Surrogate-model predictions

ML-HSE06 gives Se on O's site next to Zr on Hf's site in monoclinic HfO2 (P21/c) (remark: shallow levels aren't counted) a transition level (6+/4+) above E<sub>v</sub> of 0.73 eV.
ML-predicted HSE06 gives a C–Cu defect pair (C<sub>N</sub>–Cu<sub>Ga</sub>) in gallium nitride a binding energy of the complex (energy released on pairing) for (C<sub>N</sub>–Cu<sub>Ga</sub>)<sup>•</sup> from C<sub>N</sub><sup>•</sup> + Cu<sub>Ga</sub><sup>×</sup> of 2.47 eV.
surrogate HSE06 gives Ga on O's site next to N on O's site in α-quartz SiO2 (P3221) a binding energy of the complex (energy released on pairing) for (Ga<sub>O</sub>–N<sub>O</sub>)<sup>•</sup> from Ga<sub>O</sub><sup>•</sup> + N<sub>O</sub><sup>×</sup> of 2.65 eV.
surrogate HSE06 predicts that a gallium divacancy (V<sub>Ga</sub>–V<sub>Ga</sub>) in gallium phosphide has a binding energy of the complex (energy released on pairing) for E<sub>F</sub> at midgap of 0.13 eV.
estimated HSE06 predicts that a Zn–Cr defect pair (Zn<sub>Si</sub>–Cr<sub>i</sub>) in 4H-silicon carbide has a binding energy of the complex (energy released on pairing) for neutral pair from neutral constituents of 4.76 eV.
estimated r²SCAN gives S interstitial migration in hexagonal silicon nitride (P6<sub>3</sub>/m) (β-phase, charge state +2) a migration barrier of 0.58 eV.
surrogate HSE06 gives an As–Al defect pair (As<sub>Al</sub>–Al<sub>i</sub>) in aluminum nitride a binding energy of the complex (energy released on pairing) for (As<sub>Al</sub>–Al<sub>i</sub>)<sup>•</sup> from As<sub>Al</sub><sup>×</sup> + Al<sub>i</sub><sup>•</sup> of 2.82 eV.
ML-predicted HSE06 gives a Ca–Si defect pair (Ca<sub>B</sub>–Si<sub>B</sub>) in h-boron nitride (P6<sub>3</sub>/mmc) a binding energy of the complex (energy released on pairing) for (Ca<sub>B</sub>–Si<sub>B</sub>)<sup>•</sup> from Ca<sub>B</sub><sup>×</sup> + Si<sub>B</sub><sup>•</sup> of 0.87 eV.
ML-predicted HSE06 predicts that a Sc–H defect pair (Sc<sub>Al</sub>–H<sub>i</sub>) in aluminum arsenide (remark: shallow levels aren't counted) has a transition level (+/-) above E<sub>v</sub> of 1.04 eV.
ML-HSE06 gives a Cr–Na defect pair (Cr<sub>i</sub>–Na<sub>i</sub>) in bixbyite indium oxide (Ia-3) a binding energy of the complex (energy released on pairing) for E<sub>F</sub> at midgap of -0.59 eV.
ML-predicted r²SCAN gives W migration by the interstitial mechanism in ZrO2 (P21/c) (monoclinic, charge +3) a migration barrier of 2.64 eV.
ML-HSE06 predicts that a B–vacancy defect pair (B<sub>Ga</sub>–V<sub>Ga</sub>) in monoclinic gallium oxide (remark: shallow levels aren't counted) has a triple acceptor level (2-/3-) above E<sub>v</sub> of 2.21 eV.
ML-HSE06 predicts that a Ga–Mo defect pair (Ga<sub>Sn</sub>–Mo<sub>Sn</sub>) in α-tin monoxide has a binding energy of the complex (energy released on pairing) for (Ga<sub>Sn</sub>–Mo<sub>Sn</sub>)<sup>•</sup> from Ga<sub>Sn</sub>′ + Mo<sub>Sn</sub><sup>••</sup> of 0.53 eV.
ML-HSE06 predicts that a Cr–Li defect pair (Cr<sub>i</sub>–Li<sub>i</sub>) in silicon (remark: shallow levels aren't counted) has a double donor level (2+/+) above E<sub>v</sub> of 0.63 eV.
ML-estimated HSE06 gives C on O's site next to Cl on O's site in wurtzite ZnO (P63mc) a binding energy of the complex (energy released on pairing) for (C<sub>O</sub>–Cl<sub>O</sub>)<sup>•••</sup> from C<sub>O</sub><sup>••</sup> + Cl<sub>O</sub><sup>•</sup> of -0.62 eV.
ML-HSE06 gives a Be–F defect pair (Be<sub>Al</sub>–F<sub>i</sub>) in α-alumina (R-3c) (remark: shallow levels aren't counted) a double acceptor level (-/2-) above E<sub>v</sub> of 2.72 eV.
ML-HSE06 predicts that Si on S's site next to interstitial Ni in 2H-MoS2 (P63/mmc) has a binding energy of the complex (energy released on pairing) for E<sub>F</sub> at midgap of 1.08 eV.
estimated HSE06 gives an As–Pd defect pair (As<sub>C</sub>–Pd<sub>C</sub>) in cubic diamond (carbon) a binding energy of the complex (energy released on pairing) for (As<sub>C</sub>–Pd<sub>C</sub>)<sup>•</sup> from As<sub>C</sub><sup>•</sup> + Pd<sub>C</sub><sup>×</sup> of 0.07 eV.
ML-HSE06 gives B on Cu's site next to Li on Cu's site in Cu2O (Pn-3m) a binding energy of the complex (energy released on pairing) for (B<sub>Cu</sub>–Li<sub>Cu</sub>)<sup>•</sup> from B<sub>Cu</sub><sup>•</sup> + Li<sub>Cu</sub><sup>×</sup> of 0.18 eV.